Task: estimate the ML-r²SCAN result for amorphous SiO₂/HfO₂ with a mixed-oxide dipole layer (75% P, 25% Pr) (remark: a learned potential made the glass; this method failed a lab check; the HfO2 is largely crystalline).
Answer: threshold voltage shift -0.513 V